At the ML-hybrid DFT (HSE06) level, Ga2In3Cr3Mg4S16 in R-3m, no. 166 shows a predicted band gap of 1.94 eV.